Estimates, from a fitted model

Columns: ML-estimated bandgap [eV]; ML-estimated volume per atom [Å³ per atom]
CaNiSO is 1.25 16.00
Cu0.9Pd0.1I is 2.25 27.9
K3SrCu2Sb3 is 0.92 31.6
Mg1.4Cd0.6Si is 0.63 21.2
Na2GaAlS4 is 3.81 22.0
GaAg7Ge9O23 is 3.14 13.22
Cu4P2Br3 is 1.98 20.6
Be3N0.6Sb1.4 is 0.49 13.79
N4Pr4Se3 is 1.26 19.78
Hg3Tb3AsI10S4 is 2.16 34.3
Bi0.02Sb0.98SeI is 1.61 31.3
CoGd2SiO6 is 3.56 11.28
KFe(MoO4)2 is 2.23 16.38
BiFe0.9Cu0.1O3 is 2.19 13.25
AgInSO is 1.80 17.27
NbS4 is 1.31 22.2
CBr3.4I0.6 is 2.93 32.4
TaTmBa2O6 (P2_1/c, no. 14) is 4.44 14.88
NaHoCu0.1Ni0.9WO6 is 2.61 11.35
CdRbSe3As is 1.94 30.1
Sn0.9Ge0.1Se is 0.84 26.7
Sc0.25In0.75O (Fm-3m, no. 225) is 1.81 15.20
Rb2Te5 is 0.90 39.3
Na0.97Li0.03InI4O12 is 4.25 15.38